Estimated by a model fitted to DFT

Task: estimate the ML-r²SCAN+rVV10 result for hexagonal Pt2Ge (10-11) on a hexagonal ZnO (10-10) substrate (remark: this method failed a lab check: work of separation).
Answer: interface separation energy 1.71 J/m²

Q: What does ML-r²SCAN+rVV10 give for Pm-3m TiRu(110) on P-421c Pd4S(001)?
A: The interface separation energy is 4.47 J/m².